compound; symmetry; theory; distance to the next valence band of its spin [eV]
Fr₂Cd₃PuO₆; No. 12; ML-r2SCAN; 0.108
Zn₃LaCrO₆; No. 167; ML-r2SCAN+U; 0.004
Ce₃NpP₂N₈; No. 164; ML-r2SCAN; 0.094
Lu2MnGe4O12; Cmme; ML-r2SCAN+U; 0.015
BaNiF4; Cmc21; ML-r2SCAN+U; 0.002
double perovskite Ca₂NiWO₆; -; ML-r2SCAN+U; 0.000
BaRuIrAt₆; No. 149; ML-r2SCAN; 0.029
SrMnWO6; P21/m; ML-r2SCAN+U; 0.016
Y₂CoPtO₆; No. 14; ML-r2SCAN+U; 0.009
CoIn₂AlO₆; No. 38; ML-r2SCAN; 0.034
Sr₂BiOsO₆; No. 12; ML-r2SCAN; 0.173
MnGaAlO4; P4122; ML-r2SCAN+U; 0.002
KAgNpTe₃; No. 63; ML-r2SCAN+rVV10; 0.017
ordered K₁.₅Li₀.₅MnCl₄; No. 164; ML-r2SCAN+U+rVV10; 0.013
Sr₂MnOsO₆; No. 225; ML-r2SCAN+U; 0.414
Cr₃OF₅; No. 31; ML-r2SCAN+U; 0.012
LaUTlOsF₁₂; No. 148; ML-r2SCAN; 0.005
C₂₈H₂₀Fe₂N₄Ge₂₀Sr; No. 2; ML-r2SCAN+rVV10; 0.033
EuAg₂SiS₄; No. 23; ML-r2SCAN; 0.059
Sr₄CaCo₂O₉; No. 150; ML-r2SCAN+U; 0.006
RbK2Gd(PO4)2; P-3m1; ML-r2SCAN; 0.000
Na₄CoTeO₆; No. 2; ML-r2SCAN+U; 0.014
Ba2VRuO6; C2/m; ML-r2SCAN+U; 0.063
Mg₆CaCoO₈; No. 14; ML-r2SCAN+U; 0.020